Machine-learning estimates, not calculations

hexagonal ScTe (10-10) on tetragonal CuAl2 (110); ML-predicted r2SCAN+rVV10; work of separation: 0.72 J/m²
trigonal Sc2C (0001) on tetragonal BaTiO3 (100); ML-predicted r2SCAN+rVV10 (remark: this method failed a lab check: work of separation); work of separation: 2.9 J/m²
cubic Mg2Sn (110) on rhombohedral RbSmSe2 (10-14); ML-predicted r2SCAN+rVV10; work of separation: 0.68 J/m²
hexagonal SrAg5 (10-10) on monoclinic TaSb2 (10-1); ML-predicted r2SCAN+rVV10; work of separation: 1.64 J/m²
P4/nmm BiOF(001) on Fm-3m NdN(100); ML-predicted r2SCAN+rVV10; work of separation: 1.3 J/m²
B2 NdZn (100) on orthorhombic HfGeTe4 (010); ML-predicted r2SCAN+rVV10 (remark: this method failed a lab check: work of separation); work of separation: 1.64 J/m²
C49 HfGe2 (010) on tetragonal ZnGeP2 (100); ML-predicted r2SCAN+rVV10 (remark: this method failed a lab check: work of separation); work of separation: 2.09 J/m²
cubic LaRh2 (110) on cubic ZrB12 (100); ML-predicted r2SCAN+rVV10; work of separation: 3.64 J/m²
body-centered cubic W (110) on orthorhombic Pd7Se4 (110); ML-predicted r2SCAN+rVV10; work of separation: 3.83 J/m²
hexagonal LiPd (10-10) on rhombohedral Ba3Nb2O8 (01-12); ML-predicted r2SCAN+rVV10 (remark: this method failed a lab check: work of separation); work of separation: 0.88 J/m²
orthorhombic AlGaN2 (010) [wurtzite (10-10)] on cubic LiCl (100); ML-predicted r2SCAN+rVV10; work of separation: 0.78 J/m²
rhombohedral RbLaSe2 (0001) on monoclinic Ba2Bi2O5 (100); ML-predicted r2SCAN+rVV10; work of separation: 0.36 J/m²